Machine-learning estimates for known or invented materials.

Compound; Method; Remark; n-type barrier height [eV]
IrTe2/ML Bi2Se3 contact; ML-r2SCAN+rVV10 with HSE06 band edges; this method failed a lab check; -0.4
HfSiS/ML PdSe2 contact; ML-r2SCAN+rVV10 with HSE06 band edges; this method failed a lab check; 1.0
monolayer MoTe2 on Fe(110); ML-r2SCAN+rVV10 with HSE06 band edges; this method failed a lab check; 0.7
Ag(100)/ML WSSe (S side down) contact; ML-r2SCAN+rVV10 with HSE06 band edges; this method failed a lab check; 0.4
Ru(10-11)/ML phosphorene contact; ML-r2SCAN+rVV10 with HSE06 band edges; this method failed a lab check; 0.6
monolayer GaSe on Fe(110); ML-r2SCAN+rVV10 with HSE06 band edges; this method failed a lab check; 0.8
Pt(110)/ML MoSi2N4 contact; ML-r2SCAN+rVV10 with HSE06 band edges; this method failed a lab check; 0.5
RuO2(110)/ML MoSe2 contact; ML-r2SCAN+rVV10 with HSE06 band edges; this method failed a lab check; 1.4
AuIn2(111)/ML HfSe2 contact; ML-r2SCAN+rVV10 with HSE06 band edges; this method failed a lab check; 0.2
Sb(01-12)/ML MoS2 contact; ML-r2SCAN+rVV10 with HSE06 band edges; this method failed a lab check; 0.3
Sn(100)/ML MoSi2N4 contact; ML-r2SCAN+rVV10 with HSE06 band edges; this method failed a lab check; 0.4
Td-WTe2/ML SnS contact; ML-r2SCAN+rVV10 with HSE06 band edges; this method failed a lab check; 1.6
monolayer PtS2 on TaS2; ML-r2SCAN+rVV10 with HSE06 band edges; this method failed a lab check; 1.7
NiSi2(111)/ML WS2 contact; ML-r2SCAN+rVV10 with HSE06 band edges; this method failed a lab check; 0.7
NiSi2(110)/ML BiOI contact; ML-r2SCAN+rVV10 with HSE06 band edges; this method failed a lab check; -0.2
monolayer ZrS3 on Ta2Se; ML-r2SCAN+rVV10 with HSE06 band edges; this method failed a lab check; 0.1
AuAl2(111)/ML α-In2Se3 (octahedral In down) contact; ML-r2SCAN+rVV10 with HSE06 band edges; this method failed a lab check; -0.4
Fe(110)/ML α-In2Se3 (tetrahedral In down) contact; ML-r2SCAN+rVV10 with HSE06 band edges; this method failed a lab check; 0.4
RuAl(110)/ML PtSe2 contact; ML-r2SCAN+rVV10 with HSE06 band edges; this method failed a lab check; 1.1
Ag(111)/ML h-BN contact; ML-r2SCAN+rVV10 with HSE06 band edges; this method failed a lab check; 2.7
Tl(0001)/ML MoSi2N4 contact; ML-r2SCAN+rVV10 with HSE06 band edges; this method failed a lab check; 0.0
TiSe2/ML ZrS3 contact; ML-r2SCAN+rVV10 with HSE06 band edges; this method failed a lab check; 0.8
Au(111)/ML SnSe2 contact; ML-r2SCAN+rVV10 with HSE06 band edges; this method failed a lab check; 0.0
monolayer TiS3 on RuAl(110); ML-r2SCAN+rVV10 with HSE06 band edges; this method failed a lab check; 0.0